Dy<sub>3</sub>GaSe<sub>2</sub> (space group Immm) by ML-DFT-r2SCAN -> electrical resistivity at 300 K 30 μΩ-cm
Pt3IrSi8 (space group P-62m) by ML-DFT-r2SCAN -> electrical resistivity at 300 K 29 μΩ-cm
Zr<sub>3</sub>Cu<sub>2</sub>Zn (space group P1) by ML-DFT-r2SCAN -> electrical resistivity at 300 K 140 μΩ-cm
LaNi<sub>4</sub>Au (space group P-6m2) by ML-DFT-r2SCAN -> electrical resistivity at 300 K 23 μΩ-cm